monoclinic Eu2GeS4 (P21/c) by an ML model of an optimally tuned hybrid with spin-orbit coupling => estimated band gap Eg 2.46 eV
monoclinic RbTl2IF2 (P21/m) by ML-HSE => estimated band gap Eg 3.69 eV
trigonal MgMo2F12 (P31) by ML-HSE => estimated band gap Eg 2.20 eV
Ba4SiSI2 (P2/m) by ML-HSE => estimated band gap Eg 0.12 eV
triclinic C17H14Cl2O (P-1) by ML-HSE => estimated band gap Eg 3.70 eV
triclinic C12H12Cl4V2O2U (P-1) by ML-HSE => estimated band gap Eg 2.88 eV
orthorhombic CuSnP14 (Pnma) by ML-HSE => estimated band gap Eg 0.29 eV
cubic Ti3GaFeC3N2 (Fm-3m) by ML-G0W0 with spin-orbit coupling => estimated band gap Eg 0.25 eV